At the ML-r²SCAN with hybrid band edges level, the SiCu0.8Sm0.8/single-layer WSe2 insulator-semiconductor interface (remark: a learned potential made the glass; this method failed a lab check; 4f levels left out) shows a conduction band offset (Si1Cu0.8Sm0.8 relative to WSe2) of 1.40 eV.

According to ML-r²SCAN with hybrid band edges, the Ta0.8Sc0.2O2.3/GaAs insulator-semiconductor interface (remark: a learned potential made the glass; this method failed a lab check) has a conduction band offset (Ta0.8Sc0.2O2.3 relative to GaAs) of 1.34 eV.

At the ML-r²SCAN with hybrid band edges level, the Ta0.6Ge0.4O1.67N0.42/single-layer WSe2 insulator-semiconductor interface (remark: a learned potential made the glass; this method failed a lab check) shows a conduction band offset (Ta0.6Ge0.4O1.67N0.42 relative to WSe2) of 0.21 eV.

According to ML-r²SCAN with hybrid band edges, the Si0.7Nb0.3O2.15/GaN insulator-semiconductor interface (remark: a learned potential made the glass; this method failed a lab check) has a conduction band offset (Si0.7Nb0.3O2.15 relative to GaN) of 1.89 eV.

At the ML-r²SCAN with hybrid band edges level, the P0.9Ta0.1O2.5/GaN insulator-semiconductor interface (remark: a learned potential made the glass; this method failed a lab check) shows a conduction band offset (P0.9Ta0.1O2.5 relative to GaN) of 4.31 eV.

At the ML-r²SCAN with hybrid band edges level, amorphous Hf0.8Mg0.2O1.8 on Ge (remark: a learned potential made the glass; this method failed a lab check) shows a conduction band offset (Hf0.8Mg0.2O1.8 relative to Ge) of 2.81 eV.

At the ML-r²SCAN with hybrid band edges level, the Sc0.7Al0.3O1.5/4H-SiC insulator-semiconductor interface (remark: a learned potential made the glass; this method failed a lab check) shows a conduction band offset (Sc0.7Al0.3O1.5 relative to 4H-SiC) of 0.89 eV.

According to ML-r²SCAN with hybrid band edges, amorphous Ho0.7Al0.3O1.5 on InAs (remark: a learned potential made the glass; this method failed a lab check; 4f levels left out) has a conduction band offset (Ho0.7Al0.3O1.5 relative to InAs) of 3.33 eV.